# Estimates from a network trained on simulations for real and hypothetical materials (not simulated directly)

thulium copper iodide TmCu3I6 in P-31m, interstitial Zn atom (Zn_i) by an ML model of the study of a defect (r²SCAN+rVV10, against HSE06's band edges) (remark: further charges may be stable) -> defect formation enthalpy at mid-gap E_F under the growth conditions most favourable to the defect 2.39 eV
KInAs4 in Cc, Sn on In's site, in the growth that favours it most by ML-r²SCAN with HSE06 band edges (remark: further charges may be stable) -> formation energy with the Fermi level at midgap 0.43 eV
BaTeO4 in P21/c, interstitial Te, in the growth that favours it most by ML-r²SCAN with HSE06 band edges (remark: further charges may be stable) -> formation energy with the Fermi level at midgap 3.12 eV
copper tungsten oxide Cu2WO4 in P-1, At substituting for O (At_O), in the growth environment that most promotes this defect by ML-r²SCAN with HSE06 band edges (remark: further charges may be stable) -> formation energy with the Fermi level at midgap 2.79 eV
C2 Li1 O2 in C2/m, Zr substituting for O (Zr_O), in the growth environment that most promotes this defect by ML-r²SCAN with HSE06 band edges (remark: further charges may be stable) -> formation energy with the Fermi level at midgap 5.76 eV
yttrium beryllium vanadium oxide YBeVO4 in Pnma, F substituting for O (F_O), in the growth environment that most promotes this defect by ML-r²SCAN with HSE06 band edges (remark: further charges may be stable) -> formation energy with the Fermi level at midgap 0.40 eV
lanthanum copper oxide LaCu3O6 in Immm, N substituting for O (N_O), in the growth environment that most promotes this defect by ML-r²SCAN with HSE06 band edges (remark: further charges may be stable) -> formation energy with the Fermi level at midgap 3.95 eV
La1 Mo2 O11 Sr2 Y3 in P-1, La on the Sr site (La_Sr), in the growth environment that most promotes this defect by ML-r²SCAN with HSE06 band edges (remark: further charges may be stable) -> formation energy with the Fermi level at midgap 0.35 eV